ZnNi2In (space group P63/mmc); ML-r2SCAN, quasi-harmonic to first order; mean linear thermal expansion coefficient at 300 K from r2SCAN 14.7 ppm/K